Output of a DFT surrogate (not calculations):

(110)-oriented Y$_{3}$Zr$_{2}$Ni$_{3}$Pd$_{6}$Pt$_{4}$ surface (I4$_{1}$md); ML-LDA; work function φ: 4.36 eV